Within ML-r²SCAN, the (33-1) face of Au2CrSe3 [No. 9] (from the bulk band edges) is found to have an ionization energy of 5.58 eV.

Within ML-HSE06, the (11-20) face of Na2LiRhH6 [No. 164] (from the bulk band edges) is found to have an ionization energy of 6.43 eV.

The (010) surface of CuSbSe2 [Pnma] (from the bulk band edges) was studied in ML-HSE06, where its ionization energy equals 5.34 eV.

The (100) face of Sr4Te2SeS [No. 10] (from the bulk band edges) was studied in ML-r2SCAN+rVV10, where its ionization energy equals 4.78 eV.

The (210) surface of Na2HPO3·5H2O [Pmn21] (from the bulk band edges) was studied in ML-HSE06, where its ionization energy equals 7.58 eV.

Within ML-r²SCAN, the (010) face of La2GaN3 [No. 15] (from the bulk band edges) is found to have an ionization energy of 2.46 eV.

The (11-20) face of BeSe [No. 160] (from the bulk band edges) was studied in ML-HSE06, where its ionization energy equals 6.41 eV.

The (010) surface of PbBiO(PO4) [P-1] (from the bulk band edges) was studied in ML-r²SCAN, where its ionization energy equals 6.59 eV.

Within ML-r²SCAN, the (110) face of PbAl2Si2O8 [No. 15] (from the bulk band edges) is found to have an ionization energy of 7.60 eV.

Within ML-r²SCAN, the (11-20) face of Sr3AlRuO6 [No. 167] (from the bulk band edges) is found to have an ionization energy of 2.13 eV.

The (001) surface of Si20H26O16Pb2 [P-1] (from the bulk band edges) was studied in ML-HSE06, where its ionization energy equals 5.97 eV.

The (100) surface of CsRbC2 [Pnma] (from the bulk band edges) was studied in ML-HSE06, where its ionization energy equals 4.16 eV.